Calculated results with some random noise added

{"compound": "wurtzite GaN", "system": "Ge_Ga-N_i pair", "method": "approximate HSE06", "+1/0 level, VBM-referenced [eV]": 2.12}